Estimates, from a fitted model

Columns: ML-estimated Young's modulus [GPa]; ML-estimated point of fusion [K]; ML-estimated volume per atom [Å³]; ML-estimated highest optical phonon frequency [cm-1]
Sr₃Sm₆Bi₆Os₂O₂₅, 120 1590 14.8 698
NbZr4CN4, 400 3072 11.9 643
Ta₀.₆₅Fe₀.₃₅, 250 2116 15.5 290
Sm₃TaO₇, 200 2465 13.9 824
Zr₁.₂Ni₂Sn₁.₈, 170 1584 17.2 253
Hf₀.₇₄Ti₀.₂₆Te, 140 1977 23 219
Be₀.₀₈Mg₀.₉₂O (P6₃mc), 280 2456 9.3 650
Sc₀.₈₄Lu₁.₁₆Si₂O₇, 200 2107 12.1 1105
Ni₄FeC₃, 200 1330 9.2 741
HfZrMoC₃, 430 3068 11.8 685
Tm₀.₈Zr₀.₂Pt₂, 200 2276 17.7 235
Er₄Al₇MoSi₄C, 160 1615 17.5 508
ordered TiSi₀.₈₇₅Ge₀.₁₂₅, 250 2126 15.0 471
H₃P₃O₂Cl₂, 15 308 17.3 2429
TiNiPb (F-43m), 140 1387 18.1 231
B₂ErN₂, 280 2359 10.0 1447
Ca3ZnSiSnGe2, 90 1253 24 330
Pr₃GaN (Pm-3m), 110 1616 24 327
CoMoC₂, 390 1921 9.4 795
Na₄N (Pm-3m), 17 638 27 357
ScCl₁₂, 10 279 29 562
Hf4CrNi4N, 220 1817 14.4 516
Ruddlesden-Popper SrHo₂Al₂O₇, 270 2121 11.2 761
Hf₀.₇₃Nb₀.₂₇B₂, 550 3536 9.6 838
Nb₃.₃Co₉.₇ (R-3m), 270 1665 12.2 282
Co₂₃N₆, 190 1383 10.4 604
In₀.₇₁Yb₁.₂₉Si₂O₇ (C2/m), 190 2034 12.3 1070
Ni4Sb8.4Sn3.6, 100 971 23 213
HfNbTaCrZrC₅, 440 3049 11.3 720
NbSe₀.₈S₁.₂, 69 1468 20 385
ZrB₀.₈Ga₁.₂, 230 1815 15.0 595
Mg₀.₅₆Co₀.₁₄Al₀.₁₅Li₀.₁₅B₂ (P6/mmm), 280 1865 9.1 931